# Output of a DFT surrogate (not first-principles results)

When amorphous Al0.5Tb0.5O0.91N0.39 on GaN is calculated with ML-r²SCAN with hybrid band edges (remark: a learned potential made the glass; this method failed a lab check; 4f levels left out), the conduction band discontinuity (barrier for electrons) is 1.4 eV.